formula & symmetry & functional & predicted band gap [eV] \\
\hline
CaBe8N6 & R-3 & ML-HSE06 & 4.15 \\
Zr$_5$ZnS$_8$ & I$\bar{4}$m2 & ML-HSE06 & 0.00 \\
AgNa$_6$Cl$_7$ & C2/c & ML-DD-r2SCANH with spin-orbit coupling & 6.93 \\
Sn$_4$BaO$_5$ & P4/n & ML-HSEsol & 1.83 \\
NpCe$_2$Rb$_3$S$_6$ & C2/m & ML-HSE06 & 2.18 \\
Be$_3$MgTe$_4$ & Pmn2$_1$ & ML-GW (G₀W₀@HSE06) & 3.73 \\
ZnSrSe$_2$ & I$\bar{4}$2d & ML-HSE06+D3 & 2.54 \\
SnAl$_2$CdAs$_4$ & I$\bar{4}$2m & ML-HSE06 & 1.48 \\
MnCrO4·5H2O & P-1 & ML-HSE06 & 3.10 \\
FrRb2HTe & Ama2 & ML-HSE06 & 3.11 \\
Y$_8$C$_3$N & Fm$\bar{3}$c & ML-HSE06 & 0.00 \\
Ba3Ra3Si2SO & Cc & ML-HSE06 & 0.60 \\
C11H12N4O & P-1 & ML-HSE06 & 3.83 \\
Zr2Ge2Te3S5 & Cmce & ML-HSE06 & 0.87 \\
Rh$_3$Ag$_3$BaSe$_9$ & P$\bar{4}$2$_1$m & ML-HSE06 & 0.00 \\
PuHf$_2$Sr$_3$N$_6$ & C2/m & ML-HSE06 & 0.97 \\
ZnP$_2$ & P4$_1$2$_1$2 & ML-HSE06 & 2.16 \\
LiHF$_2$ & R$\bar{3}$m & ML-HSE06 & 10.43 \\
Mn$_3$Hf$_{18}$Sb$_6$Te$_8$ & P$\bar{3}$m1 & ML-HSE06 & 0.00 \\
HfCs$_2$Br$_5$F & I4mm & ML-HSE06 & 4.37 \\
WTe$_2$I & Pmmn & ML-HSE06 & 0.00 \\
Th$_2$Ba$_3$Ge$_9$S$_{22}$ & I4/mmm & ML-HSE06 & 2.42 \\
Y11RuF36 & P1 & ML-HSE06 & 3.54 \\
Zr$_3$As$_4$ & Ccce & ML-HSE06 & 0.00 \\
Sr$_3$AsS$_3$ & Cmcm & ML-DD-RSH-CAM & 1.49 \\
Zn$_4$Ge$_3$WP$_{16}$O$_{48}$ & P1 & ML-HSE06 & 2.71 \\
Zr$_4$C$_2$SeS & P$\bar{6}$m2 & ML-HSE06 & 0.00 \\
SnK$_4$S$_4$ & Pnma & ML-DD-r2SCANH with spin-orbit coupling & 4.78 \\
VZr$_2$LaO$_6$ & R3 & ML-HSE06 & 1.71 \\
AlAgF$_8$ & P$\bar{1}$ & ML-G0W0 with spin-orbit coupling & 4.21 \\
Na2TiO(P2O7) & P212121 & ML-HSE06 & 4.80 \\
Mg5Zn4Si4C2N14 & P-1 & ML-HSE06 & 4.06 \\